crystal  space group  theory  longitudinal sound velocity [km/s]
LaSnAuGa2  #2  ML-r2SCAN  3.7